formula; symmetry; system; functional; remark; result
face-centered cubic gold (111) deposited on rhombohedral barium titanate (112̄0); -; -; ML-r2SCAN+rVV10 with HSE06 band edges; this method failed a lab check; barrier height Φ_Bn 0.81 eV
Ta9Ir8CuGa2Ge7; I-4m2; temperature: 300; ML-r²SCAN; -; Tr(κ_L)/3 of the isotopically pure material at 300 K (BTE, r2SCAN functional) 21.7 W/mK
amorphous Ca50Ta36Si14 oxynitride with 17% N; -; -; ML-r2SCAN+rVV10; a learned potential made the glass; formation energy -2.90 eV atom⁻¹
CuP₂Se; Pbca, no. 61; I(Se); ML-HSE; further charges may be stable; acceptor level (0/-1) above E_v 0.92 eV